Predictions of a model fitted to DFT for materials that may not exist (not first-principles results).

1. Pt4AgGa3 (space group P4mm): ML-r2SCAN resistivity–mean free path product along the best axis 11.0 ×10⁻¹⁶ Ω m²
2. Tm3AsSe2 (space group Immm): ML-r2SCAN resistivity–mean free path product along the best axis 13.7 ×10⁻¹⁶ Ω m²
3. Mo5Ir4Mn (space group P2/c): ML-r2SCAN resistivity–mean free path product along the best axis 8.7 ×10⁻¹⁶ Ω m²
4. Y6AuIn5 (space group Cmmm): ML-r2SCAN resistivity–mean free path product along the best axis 22.8 ×10⁻¹⁶ Ω m²
5. Li10Al3InSe4 (space group Cmce): ML-r2SCAN+rVV10 resistivity–mean free path product along the best axis 42.0 ×10⁻¹⁶ Ω m²
6. SrTiIn4 (space group Cmcm): ML-r2SCAN resistivity–mean free path product along the best axis 21.0 ×10⁻¹⁶ Ω m²
7. Mo3Al8 (space group C2/m): ML-r2SCAN resistivity–mean free path product along the best axis 268 ×10⁻¹⁶ Ω m²
8. Mg6Al2Zn2Ag3Pt7 (space group P4mm): ML-r2SCAN resistivity–mean free path product along the best axis 13.3 ×10⁻¹⁶ Ω m²
9. Sc4ZrHf2 (space group R-3m): ML-r2SCAN resistivity–mean free path product along the best axis 17.4 ×10⁻¹⁶ Ω m²
10. CaInZn (space group C2/m): ML-r2SCAN resistivity–mean free path product along the best axis 15.6 ×10⁻¹⁶ Ω m²
11. La10AlGaGe4 (space group P-6m2): ML-r2SCAN resistivity–mean free path product along the best axis 38.0 ×10⁻¹⁶ Ω m²
12. LiIrIn4 (space group I4/mcm): ML-r2SCAN resistivity–mean free path product along the best axis 14.1 ×10⁻¹⁶ Ω m²
13. Ir5ZnAl2 (space group Cmmm): ML-r2SCAN resistivity–mean free path product along the best axis 10.1 ×10⁻¹⁶ Ω m²
14. Y15Bi4Mg5AsSe15 (space group P4/mmm): ML-r2SCAN+rVV10 resistivity–mean free path product along the best axis 21.0 ×10⁻¹⁶ Ω m²
15. YRh4CuGa2 (space group P4/mmm): ML-r2SCAN resistivity–mean free path product along the best axis 16.4 ×10⁻¹⁶ Ω m²
16. Y2Ga7Mg2 (space group C2/m): ML-r2SCAN resistivity–mean free path product along the best axis 15.4 ×10⁻¹⁶ Ω m²
17. Cu2AlSi (space group Pmmm): ML-r2SCAN resistivity–mean free path product along the best axis 8.8 ×10⁻¹⁶ Ω m²
18. BaAu10Zn2 (space group Fmmm): ML-r2SCAN resistivity–mean free path product along the best axis 16.5 ×10⁻¹⁶ Ω m²
19. MgPd2Cu (space group P4/mmm): ML-r2SCAN resistivity–mean free path product along the best axis 12.1 ×10⁻¹⁶ Ω m²
20. YMg2Pd3 (space group Cmmm): ML-r2SCAN resistivity–mean free path product along the best axis 10.5 ×10⁻¹⁶ Ω m²
21. Mn2Pd3Pb (space group P4/nmm): ML-r2SCAN resistivity–mean free path product along the best axis 17.1 ×10⁻¹⁶ Ω m²
22. CaScV2 (space group P4/mmm): ML-r2SCAN resistivity–mean free path product along the best axis 19.5 ×10⁻¹⁶ Ω m²
23. Ba2Ag5Al4Ge (space group Amm2): ML-r2SCAN resistivity–mean free path product along the best axis 26.9 ×10⁻¹⁶ Ω m²
24. Ba2La2Cu9NiAs7 (space group Cm): ML-r2SCAN resistivity–mean free path product along the best axis 32.1 ×10⁻¹⁶ Ω m²
25. FAl3 (space group Pnma): ML-r2SCAN resistivity–mean free path product along the best axis 14.1 ×10⁻¹⁶ Ω m²
26. Ba2Cu3Al5 (space group Ibam): ML-r2SCAN resistivity–mean free path product along the best axis 16.1 ×10⁻¹⁶ Ω m²
27. Hf10SnGeIr8 (space group C2/m): ML-r2SCAN resistivity–mean free path product along the best axis 17.4 ×10⁻¹⁶ Ω m²
28. Ca2Pd4PtBi3 (space group P-4m2): ML-r2SCAN+rVV10 resistivity–mean free path product along the best axis 13.1 ×10⁻¹⁶ Ω m²
29. Ca3Zn5 (space group Cmcm): ML-r2SCAN resistivity–mean free path product along the best axis 13.3 ×10⁻¹⁶ Ω m²
30. GeYRh (space group Cmce): ML-r2SCAN resistivity–mean free path product along the best axis 17.7 ×10⁻¹⁶ Ω m²
31. MgCu4In8 (space group I4/mmm): ML-r2SCAN resistivity–mean free path product along the best axis 13.3 ×10⁻¹⁶ Ω m²
32. Ba10MgZnHgAu (space group R-3m): ML-r2SCAN resistivity–mean free path product along the best axis 42.0 ×10⁻¹⁶ Ω m²